Properties predicted by machine learning for materials that may not exist (not calculations).

crystal & method & specific interfacial energy [J/m^2] \\
\hline
beryllium/InGaAs$_2$(001) stack & ML-r²SCAN & 1.55 \\
ScPd$_2$Ga/gallium nitride (10$\bar{1}$0) stack & ML-r²SCAN & 0.40 \\